ML estimates for known or invented materials (not simulated directly)

Nb1 Se4 Tl3 [I-43m, no. 217] by ML-r²SCAN+rVV10 -> estimated least direct gap slope with log volume 2.9 eV
matlockite-type barium hydride bromide by ML-r²SCAN+rVV10 -> estimated least direct gap slope with log volume 3.1 eV
Na16Ta2ON8 [R-3] by ML-r2SCAN -> estimated least direct gap slope with log volume -3.2 eV
Co3 F6 O2 [P-1, no. 2] by ML-r²SCAN+U -> estimated least direct gap slope with log volume 0.9 eV
B1 Cl4 Li1 [Pnma, no. 62] by ML-r²SCAN+rVV10 -> estimated least direct gap slope with log volume 0.8 eV
SrZnAsO [P-3m1] by ML-r2SCAN -> estimated least direct gap slope with log volume -2.2 eV
Ga2 S21 Sb6 Sn3 [R3, no. 146] by ML-r²SCAN+rVV10 -> estimated least direct gap slope with log volume 0.6 eV
barium tetraborate (BaB4O7) [Pmn21, no. 31] by ML-r2SCAN -> estimated least direct gap slope with log volume -5.7 eV
LiAgGa2O4 [Pc] by ML-r²SCAN+U -> estimated least direct gap slope with log volume -1.0 eV
Mg1 Mn1 O12 P4 [C2/c, no. 15] by ML-r²SCAN+U -> estimated least direct gap slope with log volume 2.1 eV
SmO2 [P-1] by ML-r2SCAN (remark: 4f levels left out) -> estimated least direct gap slope with log volume 0.5 eV
β-zirconium oxide phosphate by ML-r2SCAN -> estimated least direct gap slope with log volume -5.2 eV
Bi2 Fe1 Pt1 Sc2 [I-4m2, no. 119] by ML-r2SCAN -> estimated least direct gap slope with log volume -2.4 eV
C16H6F4N4 [P21/c] by ML-r²SCAN+rVV10 -> estimated least direct gap slope with log volume 0.8 eV
Ra2 Sb3 [P21/c, no. 14] by ML-r²SCAN+rVV10 -> estimated least direct gap slope with log volume 0.4 eV
Cs3 In3 O16 P4 [C2/c, no. 15] by ML-r2SCAN -> estimated least direct gap slope with log volume -5.5 eV